Surrogate-model predictions for real and hypothetical materials (not first-principles results)

With ML-DD-RSH-CAM, we obtain for Y_Sr in WGa3Sr3RbO11 [P21, #4] (remark: further charges may be stable) a transition level above valence band (+1/0) of 5.4 eV. With ML-r2SCAN with HSE06 band edges, we obtain for V_O in Hf2CaBaO6 [Pmc21, #26] (remark: further charges may be stable) a transition level above valence band (+1/0) of 4.5 eV. Calculations on V_N in InBe2Si2N5 [P21, #4] with ML-r2SCAN with HSE06 band edges (remark: further charges may be stable) yield a transition level above valence band (+1/0) of 3.7 eV. With ML-r2SCAN with HSE06 band edges, we obtain for S_O in anticotunnite Li2O (remark: further charges may be stable) a transition level above valence band (+1/0) of 1.1 eV. Calculations on V_O in Mo3Zn6Hf2La2O22 [Cm, #8] with ML-r2SCAN with HSE06 band edges (remark: further charges may be stable) yield a transition level above valence band (+1/0) of 3.4 eV. Calculations on Al_La in LaSrAsSe [R3m, #160] with ML-r2SCAN+rVV10 with HSE06 band edges (remark: further charges may be stable) yield a transition level above valence band (+1/0) of 0.0 eV. With ML-r2SCAN with HSE06 band edges, we obtain for Hg on Te's site in HgBe3Te4 [P-43m] (remark: further charges may be stable) a transition level above valence band (+1/0) of 0.9 eV. Calculations on O_P in P [P-1, #2] with ML-r2SCAN+rVV10 with HSE06 band edges (remark: further charges may be stable) yield a transition level above valence band (+1/0) of 0.4 eV. With ML-DD-RSH-CAM, we obtain for Ga_In in AlIn7As8 [F-43m, #216] (remark: further charges may be stable) a transition level above valence band (+1/0) of 0.0 eV. Calculations on Al on Mg's site in Mg3TlAsS3O8 [Pna21] with ML-r2SCAN with HSE06 band edges (remark: further charges may be stable) yield a transition level above valence band (+1/0) of 3.1 eV. With ML-DFT-HSE06, we obtain for O_i in MoO3 [P-1, #2] (remark: further charges may be stable) a transition level above valence band (+1/0) of 1.8 eV. Calculations on Al_Si in MgCaSi2O6 [C2/c, #15] with ML-r2SCAN with HSE06 band edges (remark: further charges may be stable) yield a transition level above valence band (+1/0) of 0.5 eV. With ML-DFT-HSE06, we obtain for Co_Mg in AlMg2O2N [Cmc21, #36] (remark: further charges may be stable) a transition level above valence band (+1/0) of 1.2 eV. Calculations on N_Zr in Na3ZrSi2MoN7 [Pbam, #55] with ML-DFT-HSE06 (remark: further charges may be stable) yield a transition level above valence band (+1/0) of 1.0 eV. Calculations on S_Ag in CdAg2GeS4 [I-4, #82] with ML-DFT-HSE06 (remark: further charges may be stable) yield a transition level above valence band (+1/0) of 0.6 eV. Calculations on O on N's site in Hf2N2S [Immm] with ML-r2SCAN with HSE06 band edges (remark: further charges may be stable) yield a transition level above valence band (+1/0) of 3.1 eV. Calculations on V_Ba in Ti2Pb2BaO7 [R32, #155] with ML-r2SCAN with HSE06 band edges (remark: further charges may be stable) yield a transition level above valence band (+1/0) of 0.5 eV. With ML-DD-RSH-CAM, we obtain for V_O in Sb4Mo2O13 [P21/m, #11] (remark: further charges may be stable) a transition level above valence band (+1/0) of 3.2 eV. With ML-DFT-HSE06, we obtain for Ta_i in TaLuO4 [P2/c, #13] (remark: further charges may be stable) a transition level above valence band (+1/0) of 4.4 eV. Calculations on Zr on In's site in MgIn2SnAs4 [I-42m] with ML-DFT-HSE06 (remark: further charges may be stable) yield a transition level above valence band (+1/0) of 0.9 eV. With ML-r2SCAN with HSE06 band edges, we obtain for V_O in CaAs2O6 [C2/m, #12] (remark: further charges may be stable) a transition level above valence band (+1/0) of 2.8 eV. Calculations on C_O in anti-Ruddlesden–Popper Bi2Ca4O with ML-r2SCAN+rVV10 with HSE06 band edges (remark: further charges may be stable) yield a transition level above valence band (+1/0) of 0.0 eV. Calculations on Ni on Sc's site in ScVO2(SeO3)2 [P21/c] with ML-DFT-HSE06 (remark: further charges may be stable) yield a transition level above valence band (+1/0) of 0.4 eV. Calculations on Mg_Cu in CuLaSe2 [P21/c, #14] with ML-r2SCAN with HSE06 band edges (remark: further charges may be stable) yield a transition level above valence band (+1/0) of 1.8 eV. With ML-DD-RSH-CAM, we obtain for O_As in ZnAs2 [P43212, #96] (remark: further charges may be stable) a transition level above valence band (+1/0) of 0.8 eV. Calculations on Se_P in AgCuNa4P2 [C2/m, #12] with ML-r2SCAN with HSE06 band edges (remark: further charges may be stable) yield a transition level above valence band (+1/0) of 1.3 eV. With ML-DFT-HSE06, we obtain for V_O in La3SbO6 [P-1, #2] (remark: further charges may be stable) a transition level above valence band (+1/0) of 2.7 eV. Calculations on Cl_O in SnZnO3 [R3c, #161] with ML-r2SCAN with HSE06 band edges (remark: further charges may be stable) yield a transition level above valence band (+1/0) of 3.1 eV. Calculations on Nd_Ca in Mg2CaSbN [P4/mmm, #123] with ML-DFT-HSE06 (remark: further charges may be stable; 4f levels left out) yield a transition level above valence band (+1/0) of 0.6 eV. With ML-r2SCAN with HSE06 band edges, we obtain for F_O in Ca6Si2SnO12 [P21/m, #11] (remark: further charges may be stable) a transition level above valence band (+1/0) of 4.4 eV. With ML-DD-RSH-CAM, we obtain for O vacancy in C7H10Al3FAsO12P3 [P-1] (remark: further charges may be stable) a transition level above valence band (+1/0) of 4.1 eV. Calculations on V_N in NS2 [P21/c, #14] with ML-r2SCAN+rVV10 with HSE06 band edges (remark: further charges may be stable) yield a transition level above valence band (+1/0) of 0.3 eV.